Q: What does ML-DFT-r2SCAN give for AuCu on O-terminated diamond(111)?
A: The interface energy is -1.11 J/m².

Q: What does ML-DFT-r2SCAN give for Hf2Si on ZnTe(001)?
A: The interface energy is 0.78 J/m².